Estimated by a model fitted to DFT

{"compound": "bixbyite In2O3", "system": "substitutional S on the O site adjacent to Hf at a site normally held by In", "method": "ML-estimated HSE06", "binding energy (positive if they attract) (Hf_In(+1) + S_O(0) → Hf_In–S_O(+1)) [eV]": -0.27}
{"compound": "baddeleyite-type HfO2", "system": "Na_Hf-N_i pair", "method": "ML-estimated HSE06", "binding energy (Fermi level at the host's own trapped hole's level) [eV]": 1.1}
{"compound": "fluorite CaF2", "system": "H_i interstitial beside a C_F substitution", "method": "ML-estimated HSE06", "charge-conserving binding energy for C_F(-1) + H_i(0) → C_F–H_i(-1) [eV]": 3.49}
{"compound": "HfZrO4", "space_group": "Pc", "system": "Na_Zr substitution beside Ga replacing a Hf atom, an ordered alloy", "method": "ML-HSE06", "binding energy for Ga_Hf(-1) + Na_Zr(0) → Ga_Hf–Na_Zr(-1) [eV]": 0.97}
{"compound": "monoclinic Ga2O3", "system": "nearest-neighbor pair of a Br_O substitution and an Ag atom occupying a Ga site", "method": "ML-HSE06", "fixed-charge binding energy for Ag_Ga(-2) + Br_O(+1) → Ag_Ga–Br_O(-1) [eV]": 1.39}
{"compound": "h-BN", "space_group": "P63/mmc", "system": "Ge_B-K_i complex", "method": "ML-estimated HSE06", "binding energy (positive if they attract) (Ge_B(-1) + K_i(-1) → Ge_B–K_i(-2)) [eV]": 1.46}
{"compound": "4H-SiC", "system": "substitutional nitrogen on the carbon sublattice beside beryllium at a carbon site", "method": "ML-estimated HSE06", "binding energy with pair and constituents neutral [eV]": 3.1}
{"compound": "bulk 2H-WS2", "system": "substitutional carbon on the sulfur sublattice next to germanium replacing a tungsten atom", "method": "ML-predicted HSE06", "binding energy (positive if they attract) (C_S(0) + Ge_W(-1) → C_S–Ge_W(-1)) [eV]": 0.4}
{"compound": "β-Si3N4", "system": "vacancy of N next to a vacancy of N", "method": "ML-estimated HSE06", "association energy for v_N(-1) + v_N(-1) → v_N–v_N(-2) [eV]": 0.9}
{"compound": "wurtzite ZnO", "system": "As on O's site next to Cu on Zn's site", "method": "ML-predicted HSE06", "fixed-charge binding energy for As_O(+3) + Cu_Zn(+1) → As_O–Cu_Zn(+4) [eV]": 1.14}
{"compound": "hafnon, HfSiO4", "system": "nearest-neighbor pair of Ge at a Si site and B replacing a Si atom", "method": "estimated HSE06", "fixed-charge binding energy for B_Si(+1) + Ge_Si(+1) → B_Si–Ge_Si(+2) [eV]": 0.13}
{"compound": "wurtzite GaN", "space_group": "P63mc", "system": "Ga on N's site next to Mn on Ga's site", "method": "estimated HSE06", "binding energy (Fermi level at the valence band's top) [eV]": 0.91}